Estimates for ideal, clean interfaces

We ran ML-predicted r2SCAN+rVV10 on Ni2B(101) deposited on Mg2Sn(110) (remark: this method failed a lab check: work of separation) and found that its interface separation energy is 2.5 J/m^2.
When CrB(010) deposited on NbIr(101) is calculated with ML-predicted r2SCAN+rVV10, the interface separation energy is 5.2 J/m^2.
When CoPt(001) deposited on V3B4(001) is calculated with ML-predicted r2SCAN+rVV10, the interface separation energy is 4.7 J/m^2.
When SnS(100) deposited on Bi4O7(100) is calculated with ML-predicted r2SCAN+rVV10, the interface separation energy is 0.6 J/m^2.
We ran ML-predicted r2SCAN+rVV10 on P4/mbm V3B2(201) on Fm-3m Cu(100) and found that its interface separation energy is 3.9 J/m^2.
We ran ML-predicted r2SCAN+rVV10 on Fm-3m Cu(111) on Pm-3m LaAlO3(110) (remark: this method failed a lab check: work of separation) and found that its interface separation energy is 1.1 J/m^2.
We ran ML-predicted r2SCAN+rVV10 on ThIr5(11-21) deposited on rhombohedral Al2O3(01-12) (remark: this method failed a lab check: work of separation) and found that its interface separation energy is 2.2 J/m^2.
When Ir(100) deposited on FeAl3Si2(001) is calculated with ML-predicted r2SCAN+rVV10, the interface separation energy is 5.6 J/m^2.
We ran ML-predicted r2SCAN+rVV10 on YCo5(0001) deposited on AlInN2(110) [wurtzite (10-10)] (remark: this method failed a lab check: work of separation) and found that its interface separation energy is 2.4 J/m^2.
When P63/mmc Re(0001) on Fm-3m Cs2ZrCl6(111) is calculated with ML-predicted r2SCAN+rVV10 (remark: this method failed a lab check: work of separation), the interface separation energy is 0.4 J/m^2.
When Zn(0001) deposited on YMg(111) is calculated with ML-predicted r2SCAN+rVV10, the interface separation energy is 2.1 J/m^2.
We ran ML-predicted r2SCAN+rVV10 on Sb(0001) deposited on Ca2PI(0001) (remark: this method failed a lab check: work of separation) and found that its interface separation energy is 0.2 J/m^2.
When Mo(100) deposited on LaFeO3(100) is calculated with ML-predicted r2SCAN+rVV10 (remark: this method failed a lab check: work of separation), the interface separation energy is 2.6 J/m^2.
We ran ML-predicted r2SCAN+rVV10 on WC(11-20) deposited on LaNi2(100) and found that its interface separation energy is 3.8 J/m^2.
We ran ML-predicted r2SCAN+rVV10 on CoAl(100) deposited on CaO2(001) (remark: this method failed a lab check: work of separation) and found that its interface separation energy is 6.6 J/m^2.
When Ir3Si4(100) deposited on BaTe2(101) is calculated with ML-predicted r2SCAN+rVV10 (remark: this method failed a lab check: work of separation), the interface separation energy is 1.6 J/m^2.
When Pm-3m ZrIr3(100) on P41212 TeO2(100) is calculated with ML-predicted r2SCAN+rVV10 (remark: this method failed a lab check: work of separation), the interface separation energy is 3.1 J/m^2.
We ran ML-predicted r2SCAN+rVV10 on P6/mmm LaGa2(10-12) on Fm-3m Ag(100) and found that its interface separation energy is 1.8 J/m^2.
When Pm-3m YZn(100) on P63/mmc Sr(0001) is calculated with ML-predicted r2SCAN+rVV10, the interface separation energy is 1.7 J/m^2.
When Co2FeAl(111) deposited on Si(111) is calculated with ML-predicted r2SCAN+rVV10 (remark: this method failed a lab check: work of separation), the interface separation energy is 4.4 J/m^2.
We ran ML-predicted r2SCAN+rVV10 on ZrNi3(10-11) deposited on Ho(0001) and found that its interface separation energy is 4 J/m^2.
We ran ML-predicted r2SCAN+rVV10 on FePt(001) deposited on Pt2Si(101) and found that its interface separation energy is 3.5 J/m^2.
When Ca(111) on ZnO(11−20) (wurtzite structure) is calculated with ML-predicted r2SCAN+rVV10 (remark: this method failed a lab check: a work of adhesion's change between two substrates), the work of interfacial separation per unit area is 2 J/m^2.
When BiInO3(110) deposited on K3OI(100) is calculated with ML-predicted r2SCAN+rVV10, the interface separation energy is 1.3 J/m^2.